# ML estimates (not first-principles results)

compound	space group	method	modulus of rigidity [GPa]
hexagonal RbCoH3	P6_3/mmc	ML-r²SCAN	18.2
Bi9Sb3Te24As3N	P-1	ML-r2SCAN+rVV10	12.5
monoclinic Ca2PdV2O8	C2/m	ML-r²SCAN	29.7
monoclinic Sc3Zr2Ni2	C2/m	ML-r²SCAN	35.3
hexagonal Y3TlC2	P6_3/mmc	ML-GGA-PBEsol	44.5
orthorhombic KScPo2	Cccm	ML-r²SCAN	16.2
KNaCaTaAs3	Pnma	ML-r²SCAN	15.4
ScZn2BiPb	R3m	ML-r2SCAN+rVV10	27.1
SiTeO5	C2/c	ML-r²SCAN	66
CeVO3	P21/c	ML-r2SCAN+U	79
orthorhombic NaCuGa3	Cmcm	ML-r²SCAN	31.4
monoclinic ordered CaLuTiTa0.75Nb0.25O7	P2/m	ML-r²SCAN	102